Surrogate-model predictions

According to surrogate r2SCAN+rVV10, cubic LaSb(100)/cubic TmMg(100) has a work of separation W_sep of 1.59 J/m2.
According to surrogate r2SCAN+rVV10, orthorhombic ScGe2(010)/face-centered cubic Au(110) has a work of separation W_sep of 2.62 J/m2.
According to surrogate r2SCAN+rVV10, trigonal Nd2O2Se(01-11)/Nowotny–Juza LiZnP(110) has a work of separation W_sep of 0.84 J/m2.
At the surrogate r2SCAN+rVV10 level, the Cu(001)/TiC(001) interface (remark: this method has passed no lab check, and failed one on pairs that react) shows a work of separation W_sep of 2.43 J/m2.
At the surrogate r2SCAN+rVV10 level, P63/mmc PdTe(10-10) on C2/m MgV2O6(001) (remark: this method failed a lab check: work of separation) shows a work of separation W_sep of 0.25 J/m2.
According to surrogate r2SCAN+rVV10, hexagonal SrPd5(10-10)/C11b TaNi2(110) has a work of separation W_sep of 4.28 J/m2.
According to surrogate r2SCAN+rVV10, cubic ZrIr3(100)/tetragonal Cu2ZnSnSe4(001) (remark: this method failed a lab check: work of separation) has a work of separation W_sep of 2.96 J/m2.
According to surrogate r2SCAN+rVV10, the La(111)/WO3(010) interface (remark: this method failed a lab check: a work of adhesion's change between two substrates) has a work of separation W_sep of 3.11 J/m2.
According to surrogate r2SCAN+rVV10, cubic Mo3Ge(100)/kesterite-type Cu2ZnSnS4(100) (remark: this method failed a lab check: work of separation) has a work of separation W_sep of 2.51 J/m2.
According to surrogate r2SCAN+rVV10, Fm-3m Cu(110) on Cmcm V2B3(010) has a work of separation W_sep of 3.95 J/m2.
At the surrogate r2SCAN+rVV10 level, P-6m2 MoC(10-10) on F-43m Li2AgSb(100) (remark: this method failed a lab check: work of separation) shows a work of separation W_sep of 1.79 J/m2.
At the surrogate r2SCAN+rVV10 level, hexagonal PdTe(0001)/body-centered cubic Ta(110) shows a work of separation W_sep of 3.61 J/m2.
At the surrogate r2SCAN+rVV10 level, orthorhombic Ge2ON2(110)/monoclinic AsS2(100) shows a work of separation W_sep of 0.96 J/m2.
According to surrogate r2SCAN+rVV10, hexagonal Mg(10-10)/rhombohedral Bi2Se3(0001) (remark: this method failed a lab check: work of separation) has a work of separation W_sep of 1.1 J/m2.
At the surrogate r2SCAN+rVV10 level, cubic Ir(100)/TiO2(110) [P42/mnm] (remark: this method failed a lab check: work of separation) shows a work of separation W_sep of 1.27 J/m2.
According to surrogate r2SCAN+rVV10, tetragonal Zr2Ni(101)/cubic LiCl(100) (remark: this method failed a lab check: work of separation) has a work of separation W_sep of 0.64 J/m2.